Estimates, from a fitted model

For each compound: ML-estimated ε_0; ML-estimated band gap E_g [eV]; ML-estimated atomic volume [Å³ per atom]
Ba2Gd0.1Dy0.9NbNd0.018O6.04 (I4/m) is 39.7 4.0 15.1
Ba4Mo6O27Rb6Zr is 9.7 3.8 18.2
YbTiAsO6 is 17.3 3.6 11.8
La2Br4O13 is 8.4 5.5 15.8
Pb0.08Ba1.92HoNbCe0.018O6.036 (Fm-3m) is 47.8 3.5 15.1
Eu2SiO5 (Cmc21) is 11.8 3.3 13.4
LuO3Y is 16.9 5.9 14.0
AgHgO is 11.5 1.4 18.1
RbLi7Sn2O8 is 8.6 4.5 11.4
Bi0.27Y0.73VO4 (I41/amd) is 17.4 3.0 13.7
TbFeS3 is 20.7 0.78 19.2
Ca5Nb2Ta2O15 is 34.0 4.0 12.6
CsZnBO3 is 7.2 4.6 16.2
Ca2MnMoO6 is 27.4 1.5 11.9
DyTiNbO6 is 27.0 3.6 12.0
BaCu3Ti4O12 is 119 1.8 10.6